| Crystal | Symmetry | System | Method | Result |
|---|---|---|---|---|
| Sn₂GaAu₂Ag₇ | Pm3̄m | - | ML-r2SCAN | cohesive energy E_c including the spin-orbit interaction 2.97 eV per atom |
| Bi₄Cd₃Ca₂Ba₃O₁₈ | P3̄m1 | - | ML-r2SCAN | modulus of elasticity in tension 127 GPa |
| As₁₃O₁₆ | I4̄2m | - | ML-r²SCAN+U | magnetic moment per atom 0.002 μ_B/atom |
| RuPF₆ | R3̄ | (0001) face | ML-r2SCAN | predicted surface bandgap E_g 0.66 eV |